Formula & Space group & Functional & Remark & Result \\
\hline
V$_3$Pd on Si(111), with Ge segregated at the interface & - & ML-r2SCAN & - & interface energy -0.05 J/m^2 \\
YBiThTe$_2$ & R3m & ML-HSE06 & - & predicted band-gap energy 0.81 eV \\
orthorhombic perovskite-structured CaZrO$_3$(001)–Ni(001) interface & - & ML-r2SCAN+rVV10 with HSE06 band edges & - & electron injection barrier 1.85 eV \\
amorphous Ge$_7$Se$_{83}$Te$_{10}$ & - & ML-r2SCAN+rVV10 & a learned potential made the glass & formation energy per atom 0.04 eV/atom \\